Within ML-r2SCAN meta-GGA, a (101)-oriented surface of GaCo₈ (I4/mmm) is found to have a DFT-r2SCAN adsorption energy of atomic sulfur of -2.23 eV.

Within ML-r2SCAN meta-GGA, the Mn impurity in Ag at T = 700 K is found to have a Gibbs energy of GB segregation of -0.01 eV.

Within ML-r2SCAN with HSE06 band edges, Ga on In's site in In3Ga5O12 (Cm) (in the growth that favours it most) (remark: further charges may be stable) is found to have a defect formation energy at mid-gap of 0.26 eV.

glassy 54MgO-33ZnO-13ZrO₂ (mol%) was studied in ML-r2SCAN+rVV10 (remark: a learned potential made the glass), where its modulus of elasticity equals 115 GPa.

Within ML-r2SCAN with HSE06 band edges, Ca-site Na in Ca₄P₆O₁₉ (P1̄) (growth conditions giving the lowest defect formation energy) (remark: further charges may be stable) is found to have a defect formation energy at mid-gap of -0.73 eV.

In₂SbO₂ (C2/m) was studied in ML-r2SCAN meta-GGA, where its compression modulus equals 71 GPa.

Within ML-r2SCAN+D3, amorphous Ge15S58Se27 (remark: a learned potential made the glass) is found to have an estimated band gap E_g excluding band-tail states of 2.15 eV.

Cs₂Ni₂SbPS₈ (R3) was studied in ML-r2SCAN+rVV10, where its electron effective mass m* equals 2.8 mₑ.

Cs₃Hf₂Al₂Cu₃Bi₂S₁₃ (Imma) was studied in ML-r2SCAN+rVV10, where its formation energy per atom equals -1.17 eV/atom.

Within ML-r2SCAN meta-GGA, Ti₈Pd₃In (P4/mmm) is found to have a plasma frequency of 3.46 eV.

Li₂MnF₆ (P4₂/mnm) was studied in ML-HSE06 hybrid DFT, where its estimated band gap equals 5.00 eV.

Within ML-DFT (PBEsol), Li2LuYFe2H12 (I-42d) is found to have a modulus of rigidity (G) of 54 GPa.

the interface of InAs₁₋ₓSbₓ (x = 0.0625) with AlSb, coherently strained to (001)-oriented AlP₀.₅₆₂₅Sb₀.₄₃₇₅ was studied in ML-HSE06 with spin–orbit coupling (remark: this method failed a lab check), where its conduction band offset ΔE_c (positive if lower in InAs₀.₉₃₇₅Sb₀.₀₆₂₅) equals 0.85 eV.

Within ML-r2SCAN+rVV10, amorphous Hf59Zr31Ta10 oxide (remark: a learned potential made the glass) is found to have a modulus of elasticity of 142 GPa.

Within ML-r2SCAN meta-GGA, Ti₃Mn₂O (P4₁32) is found to have a ρ(300 K) of 133 uOhm cm.

Within ML-r2SCAN meta-GGA, Co₄RuAl₅ (P4/mmm) is found to have a compression modulus of 189 GPa.

the interface of Sr₀.₅Pb₀.₅Hf₀.₅Ge₀.₅O₃ with LaGaO₃, coherently strained to (001)-oriented SrTiO₃ was studied in an ML model of a dielectric-dependent hybrid with spin–orbit coupling (remark: this method failed a lab check), where its valence band offset ΔE_v (positive if lower in LaGaO₃) equals 0.88 eV.

Within ML-r2SCAN meta-GGA, a (010)-oriented surface of TiV₃B₄ (Pmm2) is found to have an E_surf of 3.58 J/m².

A (010)-oriented surface of Sc₂Co₃Si₅ (Ibam) was studied in ML-r2SCAN meta-GGA, where its WF equals 4.21 eV.

A (0001)-oriented surface of InNi₄Sn₂Rh₃Se₁₀ (R3̄m) was studied in ML-RPBE, where its ΔE_N (RPBE) equals 1.69 eV.

Within ML-r2SCAN+rVV10, the (100) surface of Ca2BiFeS5 (Pnma) (from the bulk band edges) is found to have an ionisation energy of 5.85 eV.

Within ML-HSE06 hybrid DFT, glassy S₅₈Si₂₆Se₁₆ (remark: a learned potential made the glass) is found to have an estimated band gap E_g excluding band-tail states of 3.47 eV.

Within ML-r2SCAN+rVV10, a (100)-oriented surface of AgOCN (P2₁/m) is found to have an E_surf of 0.26 J/m².

Within ML-r2SCAN+U, Sr₂La₆Cu₃IrO₁₆ (C2/m) is found to have a formation energy per atom of -2.78 eV/atom.